Estimates, from a fitted model

# ML-estimated enthalpy of formation [eV atom⁻¹]; ML-estimated point of fusion [K]; ML-estimated thermal conductivity [W/(m K)]; ML-estimated average atomic volume [Å³]
Fe2Mo3O12: -1.9 1275 3.2 15.69
terbium phosphide Tb$_{4}$P$_{3}$: -1.6 2281 7.1 23.5
InClO: -1.7 1362 6.3 19.05
O$_{2}$Sm (#194): -3.3 2370 4.4 13.37
Al$_{0.1}$B$_{0.9}$N: -1.3 1749 43 8.43
cesium calcium fluoride Cs$_{7}$Ca$_{3}$F$_{13}$: -3.5 1112 1.0 22.2
BaCu3I2Cl6: -1.2 638 0.52 27.4
niobium germanide NbGe: -0.48 1976 16 16.62
cobalt strontium telluride Co$_{0.94}$Sr$_{0.06}$Te$_{0.89}$ (#225): -0.26 1257 5.4 19.40
scandium holmium hydride ScHo$_{3}$H$_{12}$: -0.61 1328 4.5 9.09
CuSe6O13: -0.9 712 2.3 14.25
Mn0.7Re0.3O2: -1.9 1483 4.3 10.81
Mg13Al: -0.02 819 64 22.7
potassium cadmium bromide KCdBr$_{3}$: -1.5 703 0.56 30.3
CrMg intermetallic: 0.12 1282 18 17.41
H$_{2}$CrO$_{4}$: -1.3 474 2.7 11.40
SmPSe$_{4}$: -1.0 1169 1.4 26.8
MgGa$_{2}$H$_{8}$: 0.00 329 4.4 13.66
thallium mercury telluride Tl$_{2}$HgTe$_{4}$: -0.19 699 0.51 33.5
rubidium manganese aluminum bromide Rb$_{3}$Mn$_{3}$AlBr$_{12}$: -1.6 690 0.52 33.4
MgH$_{2}$SeO$_{5}$ (#15): -1.5 847 2.7 10.56
Ge$_{6}$Pt$_{3}$Au (#166): -0.31 1024 17 17.54
Rh4C3: 0.08 1498 15 11.03
Ge3Ni10O16: -1.5 2050 9 9.66
H7KLa2: -0.55 1175 3.6 14.55
titanium copper oxide Ti$_{0.98}$Cu$_{0.02}$O$_{2}$: -3.2 2044 7.3 10.74
GaHS$_{2}$: -0.68 849 5.9 18.84
rubidium beryllium oxide Rb$_{4}$Be$_{3}$O$_{5}$: -2.3 1277 1.8 16.96
rhodium manganese silicide Rh$_{2}$MnSi: -0.70 1666 24 13.11
NF$_{5}$: -0.68 108 1.5 13.42
InCl3: -1.4 681 1.7 26.5
lithium thallium oxide LiTlO$_{2}$: -1.3 1287 3.9 12.06